Approximate values from a learned model for real and hypothetical materials (not simulated directly).

When Al4As4SZn (R3m) is calculated with ML-r²SCAN, the static dielectric constant κ is 10.3.